# Neural-network predictions

With ML-r2SCAN+rVV10, we obtain for BiPb₂Br in Ia3̄ a predicted band gap E_g of 0.11 eV.